As for K0.7735Na0.1365Fe4Sb11.97, its ML-estimated lattice thermal conductivity is 1.6 W m⁻¹ K⁻¹.
O12Sc2Sn3's room-temperature ML-estimated band-gap energy is 2.4 eV.
> what's the room-temperature ML-estimated bandgap of Bi2CdCl12Cs4 (R-3m, rhombohedral)?
2.83 eV
NaTi2 features an ML-estimated transverse sound speed of 2.8 km/s.
The ML-estimated ε_∞ exhibited by NiCl0.2F1.8 is 2.51.
Summary
Ag16Ba2Li6S10Se3
ML-estimated formation enthalpy: -0.71 eV atom⁻¹
As for AgS2Si, its ML-estimated formation enthalpy is -0.68 eV/atom.
Ge5Pd6, ML-estimated modulus of rigidity: 43.7 gigapascals (RT)
# ML-estimated elastic constant c44 of PbMg0.66Nb0.34O3: 60 GPa
If I recall correctly, CeRh6Sm9 has an ML-estimated Vickers hardness H_V of 3.0 GPa.
The ML-estimated longitudinal velocity of Ba0.92Ni4Sb9.3Sn2.7 is usually quoted as 4.27 km/s.
Ba2Cu2I2O6Te -> ML-estimated mean atomic volume: 21 Å³
ErBr is characterized by an ML-estimated heat of formation of -1.52 eV/atom.
We note that Ag3PS3 [R3c] has an ML-estimated Vickers hardness of 1.29 gigapascals.
% PrZn5: ML-estimated volume per atom = 17.89 Å³ per atom
Ga4O possesses an ML-estimated volume per atom of 17.85 Å³.